ML-r2SCAN+rVV10 predicts that a film of Zn(0001) on LiYF$_4$(112) (scheelite type) (remark: this method failed a lab check) has an interfacial work of separation of 0.3 J m-2.
ML-r2SCAN+rVV10 gives a film of Ru(0001) on Ta$_2$C(0001) (anti-CdI2 type) (remark: this method failed a lab check) an interfacial work of separation of 6.1 J m-2.
ML-r2SCAN+rVV10 predicts that a film of Ir(001) on Ti-terminated Ti$_2$SC(0001) (211 MAX type) (remark: this method failed a lab check) has an interfacial work of separation of 6.3 J m-2.
ML-r2SCAN+rVV10 predicts that a film of K(110) on Ta-terminated TaN(10$\bar{1}$2) (tungsten carbide structure) (remark: this method failed a lab check) has an interfacial work of separation of 1.1 J m-2.
ML-r2SCAN+rVV10 predicts that a film of Pb(111) on ZnO(10$\bar{1}$0) (wurtzite type) (remark: this method failed a lab check) has an interfacial work of separation of 0.8 J m-2.
ML-r2SCAN+rVV10 gives a film of TiN(001) on Sr-terminated SrSnO$_3$(010) (orthorhombic perovskite type) (remark: this method failed a lab check) an interfacial work of separation of 0.9 J m-2.
ML-r2SCAN+rVV10 predicts that a film of In(101) on V-terminated V$_3$Si(111) (A15 type) (remark: this method failed a lab check) has an interfacial work of separation of 2.6 J m-2.
ML-r2SCAN+rVV10 gives Pb(111) on BeAl2O4(100) (olivine structure) (remark: this method failed a lab check) an interfacial work of separation of 0.9 J m-2.
ML-r2SCAN+rVV10 predicts that Os(0001) on CaZrO3(001) (orthorhombic perovskite structure) (remark: this method failed a lab check) has an interfacial work of separation of 1.7 J m-2.
ML-r2SCAN+rVV10 predicts that Ni(111) on RhSi(001) (FeSi structure) (remark: this method failed a lab check) has an interfacial work of separation of 3.8 J m-2.
ML-r2SCAN+rVV10 gives Ta(110) on Ti-ended Ti2GaC(0001) (211 MAX structure) (remark: this method failed a lab check) an interfacial work of separation of 4.9 J m-2.
ML-r2SCAN+rVV10 predicts that a film of Ir(111) on HfC(001) (rock salt type) (remark: this method failed a lab check) has an interfacial work of separation of 3.5 J m-2.
ML-r2SCAN+rVV10 gives a film of Co(0001) on Ni$_2$B(101) (CuAl2 type) (remark: this method failed a lab check) an interfacial work of separation of 4.4 J m-2.
ML-r2SCAN+rVV10 gives a film of Cr(110) on LaInO$_3$(001) (orthorhombic perovskite type) (remark: this method failed a lab check) an interfacial work of separation of 3.0 J m-2.
ML-r2SCAN+rVV10 predicts that a film of Ta(110) on CaWO$_4$(001) (scheelite type) (remark: this method failed a lab check) has an interfacial work of separation of 1.9 J m-2.
ML-r2SCAN+rVV10 predicts that a film of Ir(001) on NaTaO$_3$(001) (orthorhombic perovskite type) (remark: this method failed a lab check) has an interfacial work of separation of 1.5 J m-2.
ML-r2SCAN+rVV10 gives a film of TiAl(101) on VSi$_2$(11$\bar{2}$1) (C40 type) (remark: this method failed a lab check) an interfacial work of separation of 3.5 J m-2.
ML-r2SCAN+rVV10 gives a film of Sn(100) on VSi-terminated V$_3$Si(001) (A15 type) (remark: this method failed a lab check) an interfacial work of separation of 2.5 J m-2.
ML-r2SCAN+rVV10 gives a film of Cu$_3$Au(111) on Ti$_2$N(110) (anti-rutile type) (remark: this method failed a lab check) an interfacial work of separation of 3.1 J m-2.
ML-r2SCAN+rVV10 predicts that NiAl(110) on TiO2(101) (rutile structure) (remark: this method failed a lab check) has an interfacial work of separation of 1.2 J m-2.
ML-r2SCAN+rVV10 gives Cu3Au(111) on BaF2(111) (fluorite structure) (remark: this method failed a lab check) an interfacial work of separation of 0.5 J m-2.
ML-r2SCAN+rVV10 predicts that Sn(100) on O-ended PtCoO2(0001) (delafossite structure) (remark: this method failed a lab check) has an interfacial work of separation of 2.4 J m-2.
ML-r2SCAN+rVV10 gives a film of Bi(0001) on CeO$_2$(111) (fluorite type) (remark: this method failed a lab check) an interfacial work of separation of 0.4 J m-2.
ML-r2SCAN+rVV10 predicts that a film of Cd(0001) on MgO(110) (rock salt type) (remark: this method failed a lab check) has an interfacial work of separation of 1.1 J m-2.